Machine-learning estimates, not calculations

- cubic PdCu3 (111)/cubic BaS (100) interface: ML-estimated r²SCAN+rVV10 (remark: this method failed a lab check: work of separation) work of separation 1.1 J m⁻²
- tetragonal ZnAl2Se4 (001)/orthorhombic AgCuS (010) interface: ML-estimated r²SCAN+rVV10 work of separation 1.1 J m⁻²
- Ag (001) on top of WC-terminated W2C (110): ML-estimated r²SCAN+rVV10 (remark: this method has passed no lab check, and failed one on pairs that react) work of separation 2.4 J m⁻²
- Pm-3m ScRh3(100) on Fm-3m RbBr(100): ML-estimated r²SCAN+rVV10 (remark: this method failed a lab check: work of separation) work of separation 0.5 J m⁻²
- trigonal HfTe2 (0001)/orthorhombic PdSi (111) interface: ML-estimated r²SCAN+rVV10 work of separation 0.9 J m⁻²
- P4/nmm WO3(001) on P-4m2 Si3Ge(110) [diamond structure (100)]: ML-estimated r²SCAN+rVV10 work of separation 1.9 J m⁻²
- orthorhombic YGe3 (010)/orthorhombic ZnSb (100) interface: ML-estimated r²SCAN+rVV10 (remark: this method failed a lab check: work of separation) work of separation 1.4 J m⁻²
- Pb (111) on top of TaN-terminated Ta2N (10−11): ML-estimated r²SCAN+rVV10 (remark: this method has passed no lab check, and failed one on pairs that react) work of separation 1.6 J m⁻²
- Os (0001) on top of LaOCl (001): ML-estimated r²SCAN+rVV10 (remark: this method failed a lab check: a work of adhesion's change between two substrates) work of separation 0.7 J m⁻²
- tetragonal Fe2B (101)/orthorhombic Ru2Si (001) interface: ML-estimated r²SCAN+rVV10 work of separation 4.3 J m⁻²
- V (110) on top of Ti-terminated CaTiO3 (010): ML-estimated r²SCAN+rVV10 (remark: this method failed a lab check: a work of adhesion's change between two substrates) work of separation 2.8 J m⁻²
- orthorhombic ZrSi2 (021)/cubic ErMg (110) interface: ML-estimated r²SCAN+rVV10 work of separation 2.8 J m⁻²
- monoclinic Ga2S3 (010)/orthorhombic CuSbS2 (001) interface: ML-estimated r²SCAN+rVV10 work of separation 0.5 J m⁻²
- orthorhombic Nb3B4 (001)/cubic SrZrO3 (110) interface: ML-estimated r²SCAN+rVV10 (remark: this method failed a lab check: work of separation) work of separation 2.4 J m⁻²
- Sb (0001) on top of V2C (111): ML-estimated r²SCAN+rVV10 (remark: this method has passed no lab check, and failed one on pairs that react) work of separation 1.9 J m⁻²
- cubic ThNiSn (110)/orthorhombic PbBr2 (101) interface: ML-estimated r²SCAN+rVV10 work of separation 1.3 J m⁻²
- Pm-3m ZrRh3(100) on P63/mmc Al5C3N(0001): ML-estimated r²SCAN+rVV10 (remark: this method failed a lab check: work of separation) work of separation 3 J m⁻²
- orthorhombic CuSe2 (001)/cubic C (100) interface: ML-estimated r²SCAN+rVV10 (remark: this method failed a lab check: work of separation) work of separation 1.5 J m⁻²
- hexagonal MnBi (10-10)/cubic FeRh (111) interface: ML-estimated r²SCAN+rVV10 work of separation 2.4 J m⁻²
- cubic FeNi3 (110)/orthorhombic Co2Si (001) interface: ML-estimated r²SCAN+rVV10 work of separation 5.5 J m⁻²
- rhombohedral Ni3S2 (10-11)/tetragonal NbGa3 (001) interface: ML-estimated r²SCAN+rVV10 work of separation 1.8 J m⁻²
- hexagonal CdSe (0001)B/orthorhombic MgB4 (100) interface: ML-estimated r²SCAN+rVV10 work of separation 1 J m⁻²
- hexagonal TaGe2 (10-10)/cubic Ca3SnO (110) interface: ML-estimated r²SCAN+rVV10 (remark: this method failed a lab check: work of separation) work of separation 2.1 J m⁻²
- trigonal PtTe2 (0001)/trigonal Sm2O2S (0001) interface: ML-estimated r²SCAN+rVV10 (remark: this method failed a lab check: work of separation) work of separation 0.6 J m⁻²
- orthorhombic CoB (210)/cubic HfW2 (110) interface: ML-estimated r²SCAN+rVV10 work of separation 4.9 J m⁻²
- orthorhombic GeF2 (101)/trigonal ZrSe2 (0001) interface: ML-estimated r²SCAN+rVV10 work of separation 0.2 J m⁻²
- orthorhombic BaAg2 (112)/cubic ZnS (110) interface: ML-estimated r²SCAN+rVV10 (remark: this method failed a lab check: work of separation) work of separation 0.8 J m⁻²
- hexagonal Cr2AlC (10-10)/cubic TiRu (110) interface: ML-estimated r²SCAN+rVV10 work of separation 2.9 J m⁻²
- cubic KZnF3 (100)/cubic RbCaF3 (100) interface: ML-estimated r²SCAN+rVV10 work of separation 0.8 J m⁻²
- W (111) [Im-3m]/orthorhombic NiSb2 (110) interface: ML-estimated r²SCAN+rVV10 work of separation 3.7 J m⁻²
- cubic Mo3Si (111)/rhombohedral Pt2Te3 (0001) interface: ML-estimated r²SCAN+rVV10 work of separation 2.3 J m⁻²
- Pnma ThS2(011) on I-42d CuBSe2(110): ML-estimated r²SCAN+rVV10 work of separation 0.7 J m⁻²